Estimates, from a fitted model

# ML-estimated static dielectric constant; ML-estimated incompressibility [gigapascals]
HoInO3, 12.3, 167
MgZrSb2O8, 14.6, 183
strontium titanium zinc oxide Sr2Ti2ZnO7 (P-421m), 30.1, 129
Fe1 Ge1 Nb1 O6, 21.7, 180
copper hydride CuH2 (Fm-3m), 12.6, 68
thulium hafnium mercury oxide Tm2Hf2Hg2O9, 15.2, 139
Ba5As0.2Nb1.8Ta2O15, 30.2, 120
SrMgP1.88As0.12O7, 7.7, 78
Ta2Zn4O9, 14.3, 152
cobalt scandium sulfide CoSc2S4 (Fd-3m), 13.9, 83
calcium scandium bismuth sulfide CaSc0.4Bi1.6S4 (Pnma), 49.0, 50.0
CeTiTa0.9V0.1O6, 40.4, 140
Fe4CCl6O, 6.2, 27.9
gadolinium hafnium sulfide Gd2Hf2S7, 31.3, 83
strontium tantalum selenide Sr4Ta2Se9, 21.3, 41.2
cadmium praseodymium ytterbium oxide Cd4PrYb3O10, 18.6, 132